Machine-learning estimates (not first-principles results).

crystal; space group; system; theory; remark; result
a-(SiO2)0.78(MgO)0.15(SrO)0.07; -; -; ML-r2SCAN meta-GGA; a learned potential made the glass; static dielectric constant 5.30
ZrGa2 on CdTe(001); -; -; ML-r²SCAN with HSE06 band edges; this method failed a lab check; electron barrier 0.44 eV
monoclinic Li2Y9Hf2Ge14Au6; No. 15; -; ML-r2SCAN meta-GGA; -; phonon-limited resistivity at 300 K 68 μΩ cm
orthorhombic ordered MnRuPdSn0.5Ge0.5; No. 38; (001) surface plane; ML-RPBE; -; adsorption energy of OH by RPBE 0.22 eV